Neural-network predictions for materials that may not exist (not calculations)

Q: What does ML-r²SCAN+rVV10 give for Sr$_{5}$CaLaAl$_{2}$P$_{7}$ in #162 (temp. 300 K)?
A: The κ$_{L}$ (isotopically pure) is 3.4 W/m·K.

Task: estimate the ML-DFT (r2SCAN) result for Li$_{2}$SrGeTe$_{4}$ in #121.
Answer: average LTC at 300 K excluding isotope scattering, from r2SCAN Boltzmann transport calculations 1.34 W/m·K

Q: What does ML-r²SCAN+U give for Cr$_{3}$Fe$_{6}$Mo$_{2}$O$_{24}$ in #2 (temp. 300 K)?
A: The κ$_{L}$ (isotopically pure) is 1.38 W/m·K.

Q: What does ML-DFT (r2SCAN) give for BiCuTe$_{2}$ in #156 (temperature: 300)?
A: The average LTC at 300 K excluding isotope scattering, from r2SCAN Boltzmann transport calculations is 1.33 W/m·K.

Q: What does ML-r²SCAN+rVV10 give for ordered Ba$_{0.875}$Ca$_{0.125}$Te in #74 (temp. 300 K)?
A: The κ$_{L}$ (isotopically pure) is 4.1 W/m·K.

Task: estimate the ML-DFT (r2SCAN) result for CdF$_{2}$ in #136 (temp. 300 K).
Answer: κ$_{L}$ (isotopically pure) 4.3 W/m·K

Task: estimate the ML-r²SCAN+rVV10 result for Sr2Bi2O2Te3 in C2/m (at 300 K).
Answer: κ$_{L}$ (isotopically pure) 1.60 W/m·K

Task: estimate the ML-DFT (r2SCAN) result for Zn3Si2GeN6O24 in P-1 (at 300 K).
Answer: κ$_{L}$ (isotopically pure) 1.36 W/m·K

Q: What does ML-DFT (r2SCAN) give for Sr$_{2}$YBiO$_{6}$ in #12?
A: The average LTC at 300 K excluding isotope scattering, from r2SCAN Boltzmann transport calculations is 2.77 W/m·K.

Task: estimate the ML-r²SCAN+rVV10 result for Ba2MgSb2 in Cmc21 (at 300 K).
Answer: κ$_{L}$ (isotopically pure) 1.85 W/m·K

Q: What does ML-DFT (r2SCAN) give for Na$_{4}$Ag$_{2}$BiAs in #1 (temp. 300 K)?
A: The κ$_{L}$ (isotopically pure) is 0.67 W/m·K.

Q: What does ML-r²SCAN+rVV10 give for Ba$_{2}$Ag$_{2}$ThTe$_{5}$ in #12 (temp. 300 K)?
A: The κ$_{L}$ (isotopically pure) is 0.97 W/m·K.

Task: estimate the ML-DFT (r2SCAN) result for Y6Ta12S4O47 in C2 (at 300 K).
Answer: κ$_{L}$ (isotopically pure) 2.52 W/m·K

Q: What does ML-DFT (r2SCAN) give for AgCu$_{2}$Sc$_{3}$S$_{6}$ in #157?
A: The average LTC at 300 K excluding isotope scattering, from r2SCAN Boltzmann transport calculations is 1.56 W/m·K.

Q: What does ML-DFT (r2SCAN) give for Sc$_{6}$In$_{2}$MoS$_{14}$ in #158 (temp. 300 K)?
A: The κ$_{L}$ (isotopically pure) is 3.4 W/m·K.

Task: estimate the ML-r²SCAN+U result for Fe11Mo6O32 in P-42m (at 300 K).
Answer: κ$_{L}$ (isotopically pure) 2.68 W/m·K